Predictions of a model fitted to DFT for real and hypothetical materials (not first-principles results).

With ML-r²SCAN, we obtain for Sc3Rh4Al(101) surface in P4/mmm a work function of 3.53 eV. With ML-r2SCAN+rVV10, we obtain for Rb2SnCl6(100) [Fm-3m] grown on GaSb(110) [F-43m] (remark: this method failed a lab check) a work per unit area to separate the interface into two free surfaces of 0.12 J m-2. Calculations on Rb3BrF2 in R3 with ML-HSE06 yield an estimated bandgap energy of 5.87 eV. With an ML model of a dielectric-dependent hybrid with spin–orbit coupling, we obtain for β-Al0.25In0.25Ga1.5O3/β-(Al0.25Ga0.75)2O3 (substrate: β-AlIn0.5Ga0.5O3(−201)) (remark: this method failed a lab check) a CBO (second layer relative to the first layer) of 0.17 eV.